Machine-learning estimates, not calculations

## 4H-SiC in P63mc, Ga on C's site next to interstitial N
estimated DFT-HSE06 results
pair binding energy ((Ga_C–N_i)[−1] formed from Ga_C[−1] + N_i[0], energy released on pairing): 0.07 eV

## hafnium oxide in Pca21, #29, Te_O-F_O
ML-DFT-HSE06 results
pair binding energy (Fermi level at the host's own trapped hole's level, energy released on pairing): -0.99 eV